Rough figures, taken from calculations and perturbed at random

InGaZnO4 in P2/m, Hf on the In site next to Mg on the Zn site, an ordered alloy by approximate HSE06 -> charge-neutral pair binding energy 0.27 eV
silicon, one B atom in place of a host Si atom paired with Pt on the Si sublattice at nearest-neighbour distance by approximate HSE06 -> binding energy (attraction positive) for B_Si(-1) + Pt_Si(+2) → B_Si–Pt_Si(+1) 0.62 eV
HfZrO4 in Pc, complex of Mg at a Hf site and Ti replacing a Hf atom, an ordered alloy by approximate HSE06 -> complex binding energy, Mg_Hf(-2) + Ti_Hf(-2) → Mg_Hf–Ti_Hf(-4) -0.32 eV
HfO2 in Pca21, oxygen vacancy beside scandium on the hafnium site by approximate HSE06 -> ε(+2/+1) referenced to the valence band edge 1.03 eV